# Learned estimates of DFT results (not first-principles results)

Calculations on Ga0.19Al0.1Sb0.11Te0.6 glass with ML-r2SCAN+D3 (remark: a learned potential made the glass) yield a predicted gap without tail states of 1.27 eV.
Calculations on Ta0.22As0.3Sb0.09Te0.39 glass with ML-r2SCAN+rVV10 (remark: a learned potential made the glass) yield a Young's modulus of 34.0 GPa.